Task: estimate the ML-r2SCAN+rVV10 with HSE06 band edges result for silicon substituting for gallium (Si_Ga) in CdGa4Sb4Se (space group R3m, rhombohedral) (defect formation energy minimized over growth conditions) (remark: further charges may be stable).
Answer: defect formation energy at mid-gap 0.57 eV

Q: What does ML-DFT (PBEsol) give for Ba2La3Si7 (space group P-62m, hexagonal)?
A: The estimated band gap is 0.00 eV.

Q: What does ML-r2SCAN+rVV10 give for a film of Li(100) (Im-3m) on TaMoN(001) (P4/nmm) (remark: this method failed a lab check)?
A: The interfacial work of separation is 1.57 J m⁻².

Task: estimate the ML-r2SCAN meta-GGA result for NaScZr2Se6 (space group P-31m, trigonal).
Answer: G 18.1 GPa

Task: estimate the ML-r2SCAN meta-GGA result for a neutral vacant antimony site (Va_Sb) in Hf2Pt9Sb (space group P4/mmm, tetragonal) (antimony chemical potential at its upper limit).
Answer: defect formation energy 0.12 eV

Q: What does ML-r2SCAN with HSE06 band edges give for RhSn2 on top of CdTe(001) (remark: this method failed a lab check)?
A: The Schottky barrier to the conduction band is 0.39 eV.

Task: estimate the ML-HSE06 hybrid DFT result for LaSc3Bi4B8O24 (space group P-1, triclinic).
Answer: optical dielectric constant 3.84

Task: estimate the ML-r2SCAN+rVV10 result for a film of RbLuO2(0001) (R-3m) on InPS4(100) (I-4) (remark: this method failed a lab check).
Answer: interfacial work of separation 0.33 J m⁻²

Q: What does ML-DFT (PBEsol) give for Ni4GeBiPPd4 (space group R3m)?
A: The intrinsic resistivity at 300 K is 20.5 uOhm cm.

Task: estimate the ML-r2SCAN+rVV10 result for a film of PdGe(011) (Pnma) on ZrNi3(10-10) (P63/mmc) (remark: this method failed a lab check).
Answer: interfacial work of separation 3.50 J m⁻²

Q: What does ML-r2SCAN, quasi-harmonic to first order give for Y4MnGa12 (space group Im-3m, cubic)?
A: The αV/3 at 300 K (r2SCAN) is 16.6 10⁻⁶/K.

Task: estimate the ML-r2SCAN meta-GGA result for Ti3Mn2V4Ge2 (space group R3m, rhombohedral).
Answer: intrinsic resistivity at 300 K 89 uOhm cm

Task: estimate the ML-r2SCAN+rVV10 with HSE06 band edges result for monolayer ZrNCl on ZrC(100) (remark: this method failed a lab check).
Answer: Schottky barrier to the conduction band 0.05 eV

Q: What does ML-r2SCAN meta-GGA give for SrVCu2Pt3 (space group Pmm2, orthorhombic)?
A: The estimated band gap is 0.00 eV.

Task: estimate the ML-r2SCAN meta-GGA result for Sc2MnPdC (space group P4/mmm, tetragonal).
Answer: intraband plasma frequency 3.49 eV

Q: What does ML-r2SCAN+rVV10 give for amorphous Ga54Se24Sn22 oxide (remark: a learned potential made the glass)?
A: The volumetric mass density is 5.30 g/cm³.